compound & space group & theory & effective mass of electrons [m_0] \\
\hline
Sb₁₂H₂₈N₂O₄Pd & P-1 & ML-r²SCAN+rVV10 & 1.11 \\
FeIn₈P₇F₄₈ & P1 & ML-r²SCAN & 20.8 \\
ScTlS₂ & R-3m & ML-r²SCAN+rVV10 & 0.96 \\
Al₅AuS₈ & P2₁/c & ML-r²SCAN+rVV10 & 0.53 \\